Estimated by a model fitted to DFT

| Crystal | Functional | Remark | Result |
|---|---|---|---|
| hexagonal Ho (10-10) with a cubic Ba3SnO (100) overlayer | ML-estimated r2SCAN+rVV10 | - | work of interfacial separation 1.47 J/m^2 |
| rhombohedral NaScO2 (10-14) with a L12 ScRh3 (110) overlayer | ML-estimated r2SCAN+rVV10 | this method failed a lab check: work of separation | work of interfacial separation 1.02 J/m^2 |
| scheelite-type ZrGeO4 (103) with a TiSi2 (111) (Fddd) overlayer | ML-estimated r2SCAN+rVV10 | this method failed a lab check: work of separation | work of interfacial separation 1.99 J/m^2 |
| hcp Os (0001) with an orthorhombic NiGe (001) overlayer | ML-estimated r2SCAN+rVV10 | - | work of interfacial separation 3.46 J/m^2 |
| hexagonal AlN (0001)B with a cubic ThN (111) overlayer | ML-estimated r2SCAN+rVV10 | this method failed a lab check: work of separation | work of interfacial separation 3.18 J/m^2 |
| cubic LaPb3 (100) with a CaCu5-type YCo5 (10-10) overlayer | ML-estimated r2SCAN+rVV10 | - | work of interfacial separation 2.7 J/m^2 |
| cubic MgPd (110) with a bcc Nb (111) overlayer | ML-estimated r2SCAN+rVV10 | - | work of interfacial separation 2.81 J/m^2 |
| Im-3m Li(111) on Fm-3m Al(110) | ML-estimated r2SCAN+rVV10 | - | work of interfacial separation 1.65 J/m^2 |
| C15 NdPt2 (110) with a bcc K (100) overlayer | ML-estimated r2SCAN+rVV10 | - | work of interfacial separation 1.14 J/m^2 |
| rhombohedral BaGeF6 (11-20) with a B2 TiRe (100) overlayer | ML-estimated r2SCAN+rVV10 | this method failed a lab check: work of separation | work of interfacial separation 0.85 J/m^2 |
| Pm-3m NbIr3(111) on Fm-3m YH2(111) | ML-estimated r2SCAN+rVV10 | - | work of interfacial separation 2.96 J/m^2 |
| cubic SrF2 (111) with a cubic LaRu2 (111) overlayer | ML-estimated r2SCAN+rVV10 | this method failed a lab check: work of separation | work of interfacial separation 0.6 J/m^2 |
| Tl (0001)–Ta-terminated Ta2B (001) (CuAl2 type) interface | ML-estimated r2SCAN+rVV10 | this method has passed no lab check, and failed one on pairs that react | work of separation (WoS) 2.09 J/m^2 |
| Fm-3m ScSb(100) on P213 CoSi(100) | ML-estimated r2SCAN+rVV10 | - | work of interfacial separation 1.66 J/m^2 |
| Cd (0001)–B-terminated MoB2 (0001) (rhombohedral MoB2 type) interface | ML-estimated r2SCAN+rVV10 | this method has passed no lab check, and failed one on pairs that react | work of separation (WoS) 1.44 J/m^2 |
| hexagonal BN (0001) with a bcc Nb (100) overlayer | ML-estimated r2SCAN+rVV10 | this method failed a lab check: work of separation | work of interfacial separation 0.74 J/m^2 |
| perovskite YCrO3 (110) with a trigonal CaMg2N2 (0001) overlayer | ML-estimated r2SCAN+rVV10 | - | work of interfacial separation 1.28 J/m^2 |
| SiO2 (100) (P4_12_12) with a trigonal SiTe2 (0001) overlayer | ML-estimated r2SCAN+rVV10 | this method failed a lab check: work of separation | work of interfacial separation 0.96 J/m^2 |
| cubic MgPd (100) with a cubic TiN (100) overlayer | ML-estimated r2SCAN+rVV10 | - | work of interfacial separation 1.93 J/m^2 |
| orthorhombic Sr2Si (001) with a TiSi2-type RuAl2 (101) overlayer | ML-estimated r2SCAN+rVV10 | - | work of interfacial separation 1.74 J/m^2 |
| Sn (100)–TaN-terminated Ta2N (11−21) (ε-Fe2N type) interface | ML-estimated r2SCAN+rVV10 | this method has passed no lab check, and failed one on pairs that react | work of separation (WoS) 2.39 J/m^2 |
| Cu (111)–La2SiO5 (−101) (X1 oxyorthosilicate type) interface | ML-estimated r2SCAN+rVV10 | this method failed a lab check: a work of adhesion's change between two substrates | work of separation (WoS) 0.88 J/m^2 |
| PbFCl-type BaHCl (001) with a cubic MgSe2 (100) overlayer | ML-estimated r2SCAN+rVV10 | - | work of interfacial separation 0.54 J/m^2 |
| Fd-3m LaRu2(110) on P63/mcm Hf5Ge3(10-10) | ML-estimated r2SCAN+rVV10 | - | work of interfacial separation 4.94 J/m^2 |